Estimated by a model fitted to DFT

- wurtzite AlN, In on the Al site paired with Ti on the Al site: ML-predicted HSE06 binding energy (positive if they attract) (between neutral defects) 0.03 eV
- cubic diamond (C), complex of Mg substituting for C and a Mo_C substitution: estimated HSE06 binding energy (attraction positive) for Mg_C(0) + Mo_C(+1) → Mg_C–Mo_C(+1) 5.75 eV
- monoclinic HfO2, As on O's site next to Sr on Hf's site: estimated HSE06 (remark: shallow levels aren't counted) transition level for +3/+1 relative to the VBM 2.25 eV
- alpha-GaN, N vacancy beside a Cl atom occupying a N site: ML-predicted HSE06 (remark: shallow levels aren't counted) ε(+1/0) referenced to the valence band edge 3.13 eV
- SiGe, ordered as zinc blende (the real alloy is random), P occupying one Ge site as a nearest neighbour of the Mg-on-Ge substitution: ML-HSE06 binding energy (positive if they attract) (Mg_Ge(-2) + P_Ge(+1) → Mg_Ge–P_Ge(-1)) 0.76 eV
- monoclinic ZrO2 (P21/c), Zn on the Zr sublattice as a nearest neighbour of the Si_Zr substitutional defect: surrogate HSE06 (remark: shallow levels aren't counted) transition level above valence band (0/-2) 1.36 eV
- NiSi2 (Fm-3m), Pd migration by the vacancy mechanism, fluorite-type, on Si's site, paired with a vacancy of Si: ML-r2SCAN migration energy 1.71 eV
- β-Ga2O3, Ba on Ga's site next to interstitial Ga: ML-estimated HSE06 binding energy of the +3 complex 0.8 eV
- 4H-SiC, nearest-neighbour pair of Mg substituting for Si and one Ni atom in an interstitial position: ML-estimated HSE06 (remark: shallow levels aren't counted) (+1/0) level measured from the valence band maximum 0.25 eV
- α-Al2O3, substitutional Ag on the Al sublattice paired with O in place of one Al atom: estimated HSE06 association energy for Ag_Al(-1) + O_Al(+1) → Ag_Al–O_Al(0) 1.53 eV
- A-type La2O3, C atom occupying a La site paired with C replacing a La atom: estimated HSE06 (remark: shallow levels aren't counted) thermodynamic charge transition level (-2/-4) from the valence band 4.1 eV
- silicon, nearest-neighbour configuration of the Se-on-Si substitution and the F interstitial: ML-predicted HSE06 charge-neutral pair binding energy 1.52 eV
- litharge-type SnO, Si substituting for O directly beside Hf on the Sn sublattice: ML-predicted HSE06 (remark: shallow levels aren't counted) +5/+4 transition level relative to the CBM (downward) 0.54 eV
- ZnTe (F-43m), nearest-neighbour pair of a single Cl interstitial and the Be-on-Zn substitution: ML-predicted HSE06 (remark: shallow levels aren't counted) transition level above valence band (+1/-1) 0.56 eV
- bixbyite Sc2O3, La interstitial in the +3 charge state: ML-HSE06 migration barrier 2.28 eV
- α-quartz SiO2, substitutional Br on the O site and Re at a site normally held by Si side by side: estimated HSE06 (remark: shallow levels aren't counted) location of ε(0/-1) above the valence band edge 6.23 eV
- cubic GaAs, nearest-neighbour pair of one As atom in place of a host Ga atom and the Nb-on-Ga substitution: surrogate HSE06 binding energy with the Fermi level at the conduction band's bottom 0.33 eV
- Hf0.5Zr0.5O2 in hafnia's polar orthorhombic form, with Hf and Zr in alternate (001) planes, interstitial chromium beside substitutional lanthanum on the zirconium sublattice: ML-HSE06 (remark: shallow levels aren't counted) -2/-3 level below the conduction band minimum 0.26 eV
- wurtzite BeO, Nb(Be) diffusing via V(Be) in charge state +1: ML-predicted r2SCAN long-range migration barrier 2.78 eV
- h-BN (P63/mmc), C atom occupying a B site next to substitutional Si on the B sublattice: ML-estimated HSE06 (remark: shallow levels aren't counted) position of the 0/-1 level above the VBM 4.79 eV
- bixbyite Y2O3, C on O's site next to Si on Y's site: ML-predicted HSE06 binding energy (positive if they attract) (C_O(+1) + Si_Y(+1) → C_O–Si_Y(+2)) 2.35 eV
- antiferrodistortive SrTiO3, one Ge atom in place of a host Ti atom adjacent to a single Ta atom replacing Ti: ML-estimated HSE06 binding energy (positive if they attract) (between neutral defects) -0.11 eV
- rock-salt MgO, complex of the As_O substitutional defect and the Al_Mg substitutional defect at nearest-neighbour separation: ML-estimated HSE06 E_B (neutral) 4.51 eV
- bixbyite In2O3, substitutional Ge on the In site as a nearest neighbour of Ge substituting for In: ML-estimated HSE06 binding energy when E_F lies at the conduction band's bottom -0.3 eV
- zinc-blende AlAs, nearest-neighbour configuration of Be substituting for Al and a single F atom replacing As: ML-predicted HSE06 pair binding energy at total charge +1 1.26 eV
- Ge (Fd-3m), Si interstitial, q = +2, diamond-cubic: estimated r2SCAN migration barrier 1.07 eV
- α-quartz GeO2 (P3121), C on O's site next to Si on Ge's site: estimated HSE06 (remark: shallow levels aren't counted) -1/-2 transition level relative to the CBM (downward) 0.86 eV
- crystalline InGaZnO4, with Ga and Zn ordered in rows, Ca on In's site next to a vacancy of In: ML-estimated HSE06 (remark: shallow levels aren't counted) energy of the -1/-3 transition below the conduction band bottom 1.28 eV
- rutile SnO2, single Fe interstitial in the first coordination shell of interstitial Cl: estimated HSE06 energy lowering upon pairing, Cl_i(+1) + Fe_i(0) → Cl_i–Fe_i(+1) 0.48 eV
- bulk 2H-WS2, Te at a site normally held by S and substitutional Si on the W site on neighbouring sites: surrogate HSE06 binding energy in the neutral charge state 0.28 eV
- Cu2O, mobile interstitial Co in the +3 charge state, cuprite: ML-estimated r2SCAN migration enthalpy 0.76 eV
- ZnSe (F-43m), As migration by the interstitial mechanism, zinc-blende, charge +1: ML-estimated r2SCAN diffusion barrier 0.56 eV